A fitted model's guesses for possibly hypothetical materials (not calculations):

ML-DFT-r2SCAN run on orthorhombic SnIn2K2O6(211) [Pnma, No. 62] finished: γ_surf = 0.90 J/m²